RbCsSiSe2S in Imm2 / ML-r2SCAN+rVV10 / hole eff. mass 2.2 m_e
CeBaTl2Se4 in P2/m / ML-r2SCAN+rVV10 / electron band mass 22 m_e
Ba10Y5Ta3Nb2O30 in C2/m / ML-GW (G0W0 from r2SCAN) / predicted energy band gap 4.8 eV
La2Ca3Ge5 in Cmcm / ML-r²SCAN / intraband plasma frequency 2.1 eV
(In2O3)0.361(Al2O3)0.319(SnO2)0.319 glass / ML-r2SCAN with HSE06's shift (remark: a learned potential made the glass; this method failed a lab check) / predicted Tauc gap 2.8 eV
lanthanum orthotantalate in C2/c, interstitial lanthanum / ML-r2SCAN with HSE06 band edges (remark: further charges may be stable) / donor level (+1/0) above Ev 4.6 eV
TiZr3C4 in R-3m, neutral carbon vacancy defect, C-rich growth conditions / ML-r²SCAN / energy of formation 0.6 eV
Mn3Ag2Cl8 in R-3m / ML-r2SCAN+U+rVV10 / predicted energy band gap 3.4 eV
LiTaO3 (10−10)–Ni (001) interface / ML-r2SCAN+rVV10 (remark: this method failed a lab check) / W_sep 1.5 J/m^2
P-3m1 La2O3(0001) on P41212 SiO2(001) / ML-r2SCAN+rVV10 with HSE06 band edges / valence band discontinuity ΔEv (positive if higher in La2O3) 1.9 eV
amorphous Hf0.7Ga0.3O1.35N0.34 on GaN / ML-r2SCAN with hybrid band edges (remark: a learned potential made the glass; this method failed a lab check) / conduction band offset (Hf0.7Ga0.3O1.35N0.34 minus GaN) 1.3 eV
silver pertechnetate in P21/c / ML-r²SCAN / enthalpy of formation -1.2 eV/atom
SnCd2SiAs4 in I-4, cobalt incorporated on the tin sublattice / ML-r2SCAN+rVV10 with HSE06 band edges (remark: further charges may be stable) / donor level (+1/0) above Ev 0.2 eV
amorphous In70Mg21Ge9 oxide / ML-r2SCAN+rVV10 (remark: a learned potential made the glass) / energy of formation -2.0 eV/atom
MgGe2Se5 in P-1, Mg migration by the vacancy mechanism, charge: 2, path: the easiest / ML-HSE06 on a learned potential's paths / diffusion barrier 1.1 eV
Mg3Be7H20 in P21 / ML-HSE06 / predicted energy band gap 5.7 eV
InP (001) contacted by YTe / ML-r2SCAN with HSE06 band edges (remark: this method failed a lab check) / n-type SBH 0.1 eV
chalcopyrite CuAlTe2 (110)/CuMg3 (111) [Pm-3m] interface / ML-r2SCAN+rVV10 (remark: this method failed a lab check) / W_sep 1.1 J/m^2
Ta2BaSi4O14 in C2 / ML-HSE06 / static dielectric constant ε0 12
NdMoReO8 in P-1 / ML-r²SCAN / static dielectric constant ε0 8
RhCrGe in Pnma / ML-r²SCAN / intraband plasma frequency 1.5 eV
TiO2 (101) [I41/amd] on an orthorhombic SrSnO3 (010) substrate / ML-r2SCAN+rVV10 with HSE06 band edges / valence band discontinuity ΔEv (positive if higher in TiO2) -0.3 eV
Mn3Sc7Ge8(1 1 1) slab in Pnma / ML-r²SCAN / specific surface energy 1.5 J/m^2
SnAgBr3 in P21/m / ML-r2SCAN+rVV10, averaged at 300 K / average hole effective mass 1.5 m_e